- SnO(WO4) in #62, (100) facet: ML-DFT (r2SCAN) ionization potential 8.39 eV
- TlCu2NbO4 in Pbcm, (100) surface: ML-DFT (r2SCAN) ionization potential 4.10 eV
- AcHS in P63/mmc, (10-12) surface: ML-r2SCAN+D4 ionization potential 4.83 eV
- calcium cadmium oxide (CaCdO2) in #123, (001) facet: ML-DFT (r2SCAN) ionization potential 4.13 eV
- calcium tantalum selenide (Ca5Ta4Se15) in #165, (10-13) facet: ML-DFT (r2SCAN) ionization potential 5.54 eV
- europium(III) tungstate (010) in #15: ML-DFT (r2SCAN) ionization potential 7.76 eV
- CaSnF6 in Fm-3m, (100) surface: ML-DFT (r2SCAN) ionization potential 9.87 eV
- AlOCl in Pmn21, (010) surface: ML-DFT (r2SCAN) ionization potential 8.16 eV